Estimates for ideal, clean interfaces

Al (001)/TiSi (210) interface; ML-r²SCAN+rVV10 (remark: this method has passed no lab check, and failed one on pairs that react); work of interfacial separation per unit area 2.16 J m⁻²
hexagonal Zr (0001) on top of cubic K2O (110); ML-r²SCAN+rVV10 (remark: this method failed a lab check: work of separation); interface separation energy 1.69 J m⁻²
La (111)/rock salt-structured TaN (001) interface; ML-r²SCAN+rVV10 (remark: this method has passed no lab check, and failed one on pairs that react); work of interfacial separation per unit area 2.36 J m⁻²
hexagonal CdSe (0001)A on top of trigonal Se (10-10); ML-r²SCAN+rVV10; interface separation energy 0.26 J m⁻²
TaN (10-10) (P-6m2) on top of tetragonal Mo2N (100); ML-r²SCAN+rVV10; interface separation energy 3.83 J m⁻²
I4/mcm Mo5Ge3(101) on Pbam Ca2SnO4(010); ML-r²SCAN+rVV10 (remark: this method failed a lab check: work of separation); interface separation energy 2.34 J m⁻²
Au (001)/Zr-terminated ZrB2 (0001) interface; ML-r²SCAN+rVV10 (remark: this method has passed no lab check, and failed one on pairs that react); work of interfacial separation per unit area 4.3 J m⁻²
cubic TiN (100) on top of cubic VTc (110); ML-r²SCAN+rVV10; interface separation energy 2.67 J m⁻²
tetragonal Co2B (101) on top of hexagonal LiO (10-10); ML-r²SCAN+rVV10 (remark: this method failed a lab check: work of separation); interface separation energy 1 J m⁻²
rhombohedral Y2C (0001) on top of cubic LaRh2 (111); ML-r²SCAN+rVV10; interface separation energy 2 J m⁻²
orthorhombic FeAl3Si2 (001) on top of cubic LuRh2 (100); ML-r²SCAN+rVV10; interface separation energy 4.64 J m⁻²
cubic TiPtSn (110) on top of tetragonal InGaSb2 (100) [zincblende (110)]; ML-r²SCAN+rVV10; interface separation energy 2.23 J m⁻²
Be(0001) on RuO2(110) (rutile structure); ML-r²SCAN+rVV10 (remark: this method has passed no lab check, and failed one on pairs that react); work of interfacial separation per unit area 3.87 J m⁻²
cubic Nb3Pt (111) on top of rhombohedral MoB2 (01-12); ML-r²SCAN+rVV10; interface separation energy 4.62 J m⁻²
Pmmn Cu3Ge(001) on Fm-3m Cu(100); ML-r²SCAN+rVV10; interface separation energy 2.93 J m⁻²
P63/mmc Zr(10-11) on R-3 SbI3(0001); ML-r²SCAN+rVV10 (remark: this method failed a lab check: work of separation); interface separation energy 1.96 J m⁻²